CaTa15Sb16 [Cm] | ML-DFT-r2SCAN | bulk modulus: 117 GPa
Ru(0001) on ZrO2-ended BaZrO3(001) (cubic perovskite structure) | ML-r²SCAN+rVV10 (remark: this method failed a lab check) | work of interfacial separation per unit area: 1.43 J/m²
KNa2AlO3 [Pmmn], interstitial Al | ML-DFT-HSE06 (remark: further charges may be stable) | (+/0) donor level above the valence band: 4.34 eV
La(111) in contact with Hf-ended orthorhombic perovskite-structured SrHfO3(010) | ML-r²SCAN+rVV10 with HSE06 band edges | electron Schottky barrier: 1.09 eV